* Ce₅Hf₂O₁₂ (space group P4mm): ML-r2SCAN+U (remark: without LO-TO splitting) maximum zone-center phonon frequency (no LO-TO splitting) 669 cm⁻¹
* Tl₂SiO₃ (space group C2/m): ML-r2SCAN+rVV10 (remark: without LO-TO splitting) maximum zone-center phonon frequency (no LO-TO splitting) 997 cm⁻¹